Please note that all values here are machine-learned estimates of the indicated method's results, not actual calculations or measurements. Some random noise has been added.

Surrogate HSE06 predicts the binding energy (energy released when two neutral defects form a neutral pair) for the 1NN complex of an extra Co atom between lattice sites with interstitial Al in germanium to be 1.4 eV.
We report the surrogate r2SCAN interfacial dopant segregation energy for a single Al atom replacing Ge at the junction of Y and Ge(111) (remark: an idealized interface) as -0.7 eV.
[surrogate r2SCAN+rVV10] The separation energy per unit area (after relaxation, impurity kept on the side that minimizes the energy) for a film of Os(0001) on B-type pentoxide-type Nb2O5(110) with 0.58 ML of N at the interface (remark: this method failed a lab check: a work of adhesion's change between two substrates) is 0.59 J/m2.
Surrogate HSE06 | the Te3V complex in Ge with the Ru_i defect attached | interstitial binding energy (relative to the existing neutral cluster and a distant neutral interstitial, positive if bound) | 1.8 eV
If you need the segregation energy (negative when the best interface site is more stable than a site inside the semiconductor) for one Co atom in an interstitial position at the interface of PtGe2 on Si(110) (remark: an idealized interface), surrogate r2SCAN gives -1.45 eV.
We report the surrogate r2SCAN film-substrate work of separation (including relaxation, with the impurity remaining on the surface where it is more stable) for V(110) on La2SiO5(-101) (X1 oxyorthosilicate structure) with 1.2e15 B atoms per square centimetre trapped beneath the film (remark: not checked against measurements) as 0.91 J/m².
For reference, the surrogate r2SCAN dopant segregation energy (best interface site relative to the semiconductor interior, negative if the interface is preferred) for As on the Si sublattice located at the Si(001)/ScNi boundary (remark: an idealized interface) is -1.5 eV.
